Surrogate-model predictions

Within ML-estimated r2SCAN+rVV10, BiVO4(010) [C2/c] deposited on Sr3BiN(100) [Pm-3m] is found to have an ideal work of separation of 1.6 J m⁻².

Ir3Si4(100) [Pnma] deposited on NbIr(100) [P4/mmm] was studied in ML-estimated r2SCAN+rVV10, where its ideal work of separation equals 5.1 J m⁻².

Within ML-estimated r2SCAN+rVV10, Ta2AlC(0001) [P63/mmc] deposited on BaNbO3(100) [Pm-3m] is found to have an ideal work of separation of 2.7 J m⁻².

TaN(10-10) [P-6m2] deposited on Ni2In3(01-11) [P-3m1] was studied in ML-estimated r2SCAN+rVV10, where its ideal work of separation equals 1.3 J m⁻².

BaMoO4(101) [I41/a] deposited on Sr3P4(010) [Fdd2] was studied in ML-estimated r2SCAN+rVV10, where its ideal work of separation equals 1 J m⁻².

Within ML-estimated r2SCAN+rVV10, SiC(100) [F-43m] deposited on CuI(100) [F-43m] is found to have an ideal work of separation of 2.1 J m⁻².

Co(0001) on top of SrSnO3(001) (orthorhombic perovskite structure) was studied in ML-estimated r2SCAN+rVV10 (remark: this method failed a lab check: a work of adhesion's change between two substrates), where its ideal work of separation equals 2.2 J m⁻².

P42/nmc ZrO2(001) on R-3c LaAlO3(01-12) was studied in ML-estimated r2SCAN+rVV10, where its ideal work of separation equals 1.4 J m⁻².

Within ML-estimated r2SCAN+rVV10, TiC(100) [Fm-3m] deposited on SiO2(001) [I-42d] (remark: this method failed a lab check: work of separation) is found to have an ideal work of separation of 1.7 J m⁻².

I41/amd ThCl4(101) on P4mm PbTiO3(100) was studied in ML-estimated r2SCAN+rVV10, where its ideal work of separation equals 0.3 J m⁻².

Ir2Si(100) [Pnma] deposited on ZrPtGe(100) [Pnma] was studied in ML-estimated r2SCAN+rVV10, where its ideal work of separation equals 5.9 J m⁻².

Mo(111) [Im-3m] deposited on MoO3(100) [Pnma] was studied in ML-estimated r2SCAN+rVV10 (remark: this method failed a lab check: work of separation), where its ideal work of separation equals 2.5 J m⁻².